Estimated by a model fitted to DFT

NiB(010) deposited on TiSb2(110) by ML-predicted r2SCAN+rVV10 => W_sep 2 J m⁻²
BeTe(110) deposited on monoclinic Al2O3(100) by ML-predicted r2SCAN+rVV10 => W_sep 0.3 J m⁻²
I4/mmm Ba2ZrO4(001) on Fm-3m KBr(100) by ML-predicted r2SCAN+rVV10 => W_sep 0.3 J m⁻²
Nb3B4(001) deposited on BaAu2P4(001) by ML-predicted r2SCAN+rVV10 (remark: this method failed a lab check: work of separation) => W_sep 3.2 J m⁻²
InS(100) deposited on MgAl2O4(100) by ML-predicted r2SCAN+rVV10 => W_sep 1.1 J m⁻²
Pm-3m TmMg(100) on Fm-3m Pt(111) by ML-predicted r2SCAN+rVV10 => W_sep 5 J m⁻²
Pm-3m CsPbCl3(110) on Fd-3m Si(110) by ML-predicted r2SCAN+rVV10 => W_sep 0.7 J m⁻²
Y5Si3(10-10) deposited on NaBr(100) by ML-predicted r2SCAN+rVV10 (remark: this method failed a lab check: work of separation) => W_sep 0.5 J m⁻²
Co(0001) on top of C-ended W2C(110) by ML-predicted r2SCAN+rVV10 (remark: this method has passed no lab check, and failed one on pairs that react) => W_sep 3.5 J m⁻²
Fm-3m PtIn2(110) on Fddd TiGe2(010) by ML-predicted r2SCAN+rVV10 => W_sep 1.8 J m⁻²
V5Si3(101) deposited on MnIr(101) by ML-predicted r2SCAN+rVV10 => W_sep 4.2 J m⁻²
Bi2Ru2O7(100) deposited on NiSi(001) by ML-predicted r2SCAN+rVV10 => W_sep 3 J m⁻²
cubic La(100) deposited on Mg2NF(100) by ML-predicted r2SCAN+rVV10 (remark: this method failed a lab check: work of separation) => W_sep 1.3 J m⁻²
HoTe(100) deposited on DyH2(111) by ML-predicted r2SCAN+rVV10 => W_sep 1 J m⁻²
P4/mmm MnGa(001) on P63/mmc Lu(10-10) by ML-predicted r2SCAN+rVV10 => W_sep 3.3 J m⁻²
Au(110) deposited on Ni3Si(110) by ML-predicted r2SCAN+rVV10 => W_sep 3.5 J m⁻²
Y2C(0001) deposited on CaGe2O5(100) by ML-predicted r2SCAN+rVV10 (remark: this method failed a lab check: work of separation) => W_sep 3.2 J m⁻²
Cu15Si4(110) deposited on ScAlN2(110) [wurtzite (10-10)] by ML-predicted r2SCAN+rVV10 (remark: this method failed a lab check: work of separation) => W_sep 2.4 J m⁻²
NbPd3(112) deposited on Nb3Sn(110) by ML-predicted r2SCAN+rVV10 => W_sep 4.3 J m⁻²
YNi2(110) deposited on Pt2Ge(10-10) by ML-predicted r2SCAN+rVV10 => W_sep 3.9 J m⁻²
I-43d Bi4Ge3O12(110) on Fd-3m Ge(111) by ML-predicted r2SCAN+rVV10 => W_sep 1.4 J m⁻²
Cd(0001) on PdCoO2(01−12) (delafossite structure) by ML-predicted r2SCAN+rVV10 (remark: this method has passed no lab check, and failed one on pairs that react) => W_sep 1.3 J m⁻²
Sc(0001) on top of LiGaO2(100) by ML-predicted r2SCAN+rVV10 (remark: this method failed a lab check: a work of adhesion's change between two substrates) => W_sep 3 J m⁻²
Fm-3m ZrB12(111) on P-3m1 TiTe2(0001) by ML-predicted r2SCAN+rVV10 => W_sep 0.6 J m⁻²
Ni(100) deposited on tetragonal YSi2(001) by ML-predicted r2SCAN+rVV10 => W_sep 4.2 J m⁻²
FePt(101) deposited on Zr5Si3(0001) by ML-predicted r2SCAN+rVV10 => W_sep 3.6 J m⁻²
Pm-3m Ba3SnO(100) on Pbam Ru5Si3(110) by ML-predicted r2SCAN+rVV10 => W_sep 2.2 J m⁻²
Lu(0001) deposited on YbHg(100) by ML-predicted r2SCAN+rVV10 => W_sep 2.5 J m⁻²
V(111) deposited on PdSi(011) by ML-predicted r2SCAN+rVV10 => W_sep 4.7 J m⁻²
Cmcm Zr3AlN(021) on Pm-3m SmRh(100) by ML-predicted r2SCAN+rVV10 => W_sep 4.3 J m⁻²
PaIr3(111) deposited on BaSnO3(100) by ML-predicted r2SCAN+rVV10 (remark: this method failed a lab check: work of separation) => W_sep 2.6 J m⁻²
Th(100) deposited on TbAs(100) by ML-predicted r2SCAN+rVV10 => W_sep 2.1 J m⁻²